Formula; Space group; Functional; Bulk resistivity times mean free path along the axis where the product is largest [×10⁻¹⁶ Ω m²]
AlMnY; P-62m; ML-r2SCAN; 44
Ga4Mo3Sc; Amm2; ML-r2SCAN; 32